Estimates for ideal, clean interfaces

rutile IrO2(110)/orthorhombic Ba2PdF6(100) junction by ML-estimated r2SCAN+rVV10 (remark: this method failed a lab check: work of separation) -> ideal work of separation (W_sep) 2.2 J m⁻²
cubic Ge(111)/hexagonal CaAgAs(0001) junction by ML-estimated r2SCAN+rVV10 -> ideal work of separation (W_sep) 1.12 J m⁻²
I-42d ZnGeAs2(101) on P-4m2 AlInAs2(100) [zincblende (110)] by ML-estimated r2SCAN+rVV10 -> ideal work of separation (W_sep) 0.92 J m⁻²
Im-3m V(100) on P-6m2 WC(10-11) by ML-estimated r2SCAN+rVV10 -> ideal work of separation (W_sep) 5.49 J m⁻²